ML-HSE06 gives As₂CuO₉Zn₃ (C2/m, monoclinic) an optical permittivity ε_opt of 3.42.
ML-HSE06 predicts that BeCr₃Na₂O₂₂Si₈ (P1̄, triclinic) has an optical permittivity ε_opt of 2.73.
ML-HSE06 gives HoO₂₄Rh₇Se₆ (Pnnm, orthorhombic) an optical permittivity ε_opt of 4.98.
ML-r2SCANh gives Ga₁₁MgNb₃O₂₄ (C222, orthorhombic) an optical permittivity ε_opt of 4.14.
ML-HSE06 predicts that AlLaO₆ScY (Pc, monoclinic) has an optical permittivity ε_opt of 4.08.
ML-HSE06 gives InLaLi₃Mo₅O₁₄ (Pna2₁, orthorhombic) an optical permittivity ε_opt of 6.28.
ML-HSE06 predicts that Ca₃O₉Y₄ (R32, rhombohedral) has an optical permittivity ε_opt of 3.44.
ML-HSE06 predicts that BLiNa₂O₃ (C2, monoclinic) has an optical permittivity ε_opt of 2.33.
ML-r2SCAN predicts that AgAlF₆KLi (Fm3̄m, cubic) has an optical permittivity ε_opt of 2.20.
ML-r2SCANh predicts that SrSb₂O₆ (strontium metaantimonate) (C2/m, monoclinic) has an optical permittivity ε_opt of 3.17.
ML-HSE06 gives AgCs₃Nb₂O₁₂P₂ (Pn3̄, cubic) an optical permittivity ε_opt of 3.44.
ML-HSE06 gives SrMn2Sb2 (P-3m1) an optical permittivity ε_opt of 9.5.
ML-r2SCAN predicts that AuCl₈InKLi (C2/c, monoclinic) has an electronic contribution to the dielectric constant from r2SCAN of 3.19.
ML-HSE06 predicts that FeAsO₄·H₂O (C2/c, monoclinic) has an optical permittivity ε_opt of 3.48.
ML-r2SCAN gives Sr₂NI (strontium nitride iodide) (R3̄m, rhombohedral) an optical permittivity ε_opt of 4.92.
ML-r2SCAN and HSE06 predicts that Bi(SO4)N (P21/c) has an optical permittivity ε_opt of 3.73.
ML-HSE06 predicts that MgZrF₆ (magnesium hexafluorozirconate) (Pm, monoclinic) has an optical permittivity ε_opt of 2.05.
ML-r2SCAN gives GeIrS (Pc, monoclinic) an optical permittivity ε_opt of 15.8.
ML-HSE06 predicts that Ba3As8Au3I4 (Pbca) has an optical permittivity ε_opt of 8.2.
ML-HSE06 predicts that AgScO2 (P2/c) has an optical permittivity ε_opt of 4.81.
ML-HSE06 predicts that Pr4O4(PO4)F (Pmn21) has an optical permittivity ε_opt of 3.40.
ML-HSE06 predicts that Ca₂NiO₆W (R3, rhombohedral) has an optical permittivity ε_opt of 4.25.
ML-HSE06 predicts that Ta8Al7FeO32 (R-3) has an optical permittivity ε_opt of 4.33.
ML-r2SCAN0 gives AsBa₂Cs₂NaO₁₂W₂ (P1̄, triclinic) an optical permittivity ε_opt of 2.53.
ML-HSE06 predicts that LiFeP2O7 (Aem2) has an optical permittivity ε_opt of 2.94.
ML-HSE06 gives Bi₄BrCl₇ (Pnnm, orthorhombic) an optical permittivity ε_opt of 5.07.
ML-r2SCAN predicts that Ca₂MgV₂O₈·2H₂O (P1̄, triclinic) has an optical permittivity ε_opt of 3.30.
ML-r2SCAN gives Ag2SiSe3 (Cc) an optical permittivity ε_opt of 7.62.
ML-r2SCAN predicts that GeO₄Ta (C2/m, monoclinic) has an electronic contribution to the dielectric constant from r2SCAN of 4.74.
ML-r2SCAN and HSE06 predicts that BaBi2PbO6 (Pnma) has an optical permittivity ε_opt of 5.07.
ML-HSE06 gives CaS₄Sn₃Sr₁₄Te₁₅Zn (P1̄, triclinic) an optical permittivity ε_opt of 6.65.
ML-HSE06 predicts that As₂MgSr₂ (Ibam, orthorhombic) has an optical permittivity ε_opt of 7.38.